Approximate values from a learned model for known or invented materials (not simulated directly)

ML-r2SCAN with HSE06 band edges run on Zr3Cu4Si2/O-terminated diamond(001) interface (remark: this method failed a lab check) finished: Schottky barrier Φn = 3.20 eV
ML-r2SCAN with HSE06 band edges run on NbRh3/CdTe(110) interface (remark: this method failed a lab check) finished: Schottky barrier Φn = 0.11 eV
ML-r2SCAN with HSE06 band edges run on Pt7Cu/c-BN(110) interface (remark: this method failed a lab check) finished: Schottky barrier Φn = 3.16 eV
ML-r2SCAN with HSE06 band edges run on Hf5Si3 on Si(001), with segregated Ba (remark: this method failed a lab check) finished: Schottky barrier Φn = 0.23 eV
ML-r2SCAN with HSE06 band edges run on TiB2/α-Ga2O3(0001) interface (remark: this method failed a lab check) finished: Schottky barrier Φn = 0.01 eV
ML-r2SCAN with HSE06 band edges run on IrGa on AlN(000-1) (remark: this method failed a lab check) finished: Schottky barrier Φn = 2.89 eV
ML-r2SCAN with HSE06 band edges run on Au5Sn/AlGaAs2(110) interface (remark: this method failed a lab check) finished: Schottky barrier Φn = 1.13 eV
ML-r2SCAN with HSE06 band edges run on YZn/BAs(001) interface (remark: this method failed a lab check) finished: Schottky barrier Φn = 1.06 eV
ML-r2SCAN with HSE06 band edges run on Nb3Ir on Ga2AsSb(001) (remark: this method failed a lab check) finished: Schottky barrier Φn = 0.12 eV
ML-r2SCAN with HSE06 band edges run on LaTe/GaSb(001) interface (remark: this method failed a lab check) finished: Schottky barrier Φn = 0.35 eV
ML-r2SCAN with HSE06 band edges run on Sc2Pt/AlGaSb2(001) interface (remark: this method failed a lab check) finished: Schottky barrier Φn = 0.28 eV
ML-r2SCAN with HSE06 band edges run on MoP on c-BN(110) (remark: this method failed a lab check) finished: Schottky barrier Φn = 3.07 eV
ML-r2SCAN with HSE06 band edges run on AuZn on SiGe(001) (remark: this method failed a lab check) finished: Schottky barrier Φn = 0.84 eV
ML-r2SCAN with HSE06 band edges run on FeB4/GaN(000-1) interface (remark: this method failed a lab check) finished: Schottky barrier Φn = 0.06 eV
ML-r2SCAN with HSE06 band edges run on Nb3Pt/ZnS(001) interface (remark: this method failed a lab check) finished: Schottky barrier Φn = 1.18 eV
ML-r2SCAN with HSE06 band edges run on V5Si3/Cd2SeTe(001) interface (remark: this method failed a lab check) finished: Schottky barrier Φn = -0.02 eV